Estimates, from a fitted model

For each compound: ML-estimated coefficient of thermal conductivity [W/(m K)]; ML-estimated volume per atom [Å³]; ML-estimated Debye characteristic temperature [K]
Mg1 Mo2 S4, 6.2, 18.29, 355
Cu3 Nb1 S3 Se1, 2.98, 20.8, 282
EuAl3.2N0.8, 10.2, 18.12, 413
Mg1 S2 Sn1, 1.77, 21.8, 296
Na5Ni2S5, 1.86, 20.3, 289
Bi1 Fe1 Nb1, 9.6, 18.41, 295
Nb2 Pd1 Se6, 5.5, 21.4, 204
As2 Mn1 Se4, 2.29, 24.5, 179